At the ML-DFT-r2SCAN level, Ba3Sc2S6 [P1] shows a mh* of 1.34 m0.
According to ML-r²SCAN+U, Cr2YTbO7 [I41/a] has a mh* of 2.91 m0.
According to ML-r²SCAN+rVV10, PuCuNa2Cl8 [P-1] has a mh* of 7.5 m0.
According to ML-r²SCAN+rVV10 with HSE06 band edges, a S-on-Ga antisite in Ga2VEr6LaS15 [P-1] (remark: further charges may be stable; 4f levels left out) has a (1+/0) thermodynamic transition level above the valence band edge of 0.75 eV.
At the ML-DFT-r2SCAN level, V3Zr on amorphous Al2O3 (remark: a learned potential made the glass) shows an unrelaxed Wad of 3.44 J/m^2.
According to ML-DFT-r2SCAN, the PtScCa (103) surface [Imma] has a work function Φ of 2.96 eV.
According to ML-DFT-r2SCAN, Cr2MnIn3Se6 [Pnma] has a shear modulus G of 21.0 GPa.
At the ML-DFT-r2SCAN level, Mn3Co6Ge2P [P-3m1] shows a bulk modulus of 213 GPa.